Surrogate-model predictions

According to estimated r2SCAN+rVV10, a Fd-3m LaMg2(100)/F-43m ScAuSn(110) junction (remark: this method failed a lab check: work of separation) has a work of separation of 2.18 J/m².
At the estimated r2SCAN+rVV10 level, Fm-3m Ag(100) on P-6m2 NbN(10-12) shows a work of separation of 2.8 J/m².